Neural-network predictions for known or invented materials (not calculations):

[ML-r2SCAN+rVV10] In (101) (I4/mmm) on a W5Si3 (101) (I4/mcm) substrate, fit 3 (remark: this method failed a lab check): work of separation = 2.4 J/m²
[ML-HSE06, on the structure from r2SCANh] Li2ScInO4 (space group I-4m2): electronic permittivity in HSE06 = 3.8
[ML-DFT (r2SCAN)] amorphous Co65B21Al10Fe4 (remark: a learned potential made the glass; the modulus is about 15% above a fully relaxed glass's): Young's modulus = 180 GPa
[an ML model of a learned potential] (SiO2)0.765(Ta2O5)0.198(Y2O3)0.037 glass: density = 3.9 g/cm³
[ML-r2SCAN+U] InAlVF6 (indium aluminum vanadium fluoride) (space group P312): predicted band gap = 2.3 eV
[ML-DFT (r2SCAN)] NbV2As3O15 (space group Pc), neutral vacancy on the As sublattice, As-rich: formation energy = 7.9 eV
[ML-r2SCAN with hybrid band edges] ML MoS2–a-La0.8Si0.2O1.6 interface (remark: a learned potential made the glass; this method failed a lab check): electron barrier = 3.8 eV
[ML-hybrid DFT (HSE06)] La3ZnAlS7 (space group P63), Li on Zn's site (remark: further charges may be stable): transition level above valence band (0/-1) = 0.4 eV